- Cu3In2GaSe6 (space group C2), F on Se's site, in the growth that favours it most: ML-r²SCAN with HSE06 band edges (remark: further charges may be stable) defect formation enthalpy with the Fermi energy at midgap 1.19 eV
- AlGaCu₂Se₄ (space group I4̄2m, No. 121), Cu-site Mg, under the most favorable growth conditions for the defect: ML-r²SCAN with HSE06 band edges (remark: further charges may be stable) defect formation enthalpy with the Fermi energy at midgap 0.50 eV
- Y₂GeTaN₅ (space group Cmc2₁, No. 36), missing Y atom: an ML model of the study of a defect (r²SCAN, against HSE06's band edges) (remark: further charges may be stable) mid-gap defect formation energy in the most favourable chemical-potential limit 5.02 eV
- LuGa₇O₁₂ (space group P3̄, No. 147), H in an interstitial position: an ML model of the study of a defect (r²SCAN, against HSE06's band edges) (remark: further charges may be stable) mid-gap defect formation energy in the most favourable chemical-potential limit 0.20 eV
- Zn₂Ni₂As₄PtO₁₂ (space group C2/c, No. 15), interstitial O, under the most favorable growth conditions for the defect: ML-r²SCAN+rVV10 with HSE06 band edges (remark: further charges may be stable) defect formation enthalpy with the Fermi energy at midgap 1.33 eV
- sodium antimony disulfide (NaSbS₂) (space group C2/c, No. 15), S-site Be, under the most favorable growth conditions for the defect: ML-r²SCAN with HSE06 band edges (remark: further charges may be stable) defect formation enthalpy with the Fermi energy at midgap 3.01 eV
- Ga₂Al₂Mg₂S₇O (space group P1̄, No. 2), missing Mg atom, under the most favorable growth conditions for the defect: ML-r²SCAN with HSE06 band edges (remark: further charges may be stable) defect formation enthalpy with the Fermi energy at midgap 1.82 eV
- Ag2HgGeTe2S2 (space group C2), Ti on Ge's site: an ML model of the study of a defect (r²SCAN+rVV10, against HSE06's band edges) (remark: further charges may be stable) mid-gap defect formation energy in the most favourable chemical-potential limit 0.75 eV
- ZrBaSeO₆ (space group P312, No. 149), missing Ba atom, under the most favorable growth conditions for the defect: ML-r²SCAN with HSE06 band edges (remark: further charges may be stable) defect formation enthalpy with the Fermi energy at midgap 3.29 eV
- InTm₂Na₃Se₆ (space group C2/m, No. 12), In-site Zn, under the most favorable growth conditions for the defect: ML-r²SCAN+rVV10 with HSE06 band edges (remark: further charges may be stable) defect formation enthalpy with the Fermi energy at midgap 0.36 eV
- CaNb2O4 (space group Pbcm), interstitial H, in the growth that favours it most: ML-r²SCAN with HSE06 band edges (remark: further charges may be stable) defect formation enthalpy with the Fermi energy at midgap 1.94 eV
- molybdenum(VI) oxide (MoO₃) (space group Pna2₁, No. 33), O-site H, under the most favorable growth conditions for the defect: ML-r²SCAN with HSE06 band edges (remark: further charges may be stable) defect formation enthalpy with the Fermi energy at midgap -0.53 eV